La4Bi2N (I4/mmm); ML-r2SCAN meta-GGA; RMS Fermi velocity 3.68 ×10⁵ m/s
In2AlSe4 (#121); ML-r2SCAN+rVV10; RMS Fermi velocity 5.00 ×10⁵ m/s
PdPt3Ag2 (P-3m1); ML-r2SCAN meta-GGA; RMS Fermi velocity 5.92 ×10⁵ m/s
Ca4Au5Pt3 (#8); ML-r2SCAN meta-GGA; RMS Fermi velocity 6.05 ×10⁵ m/s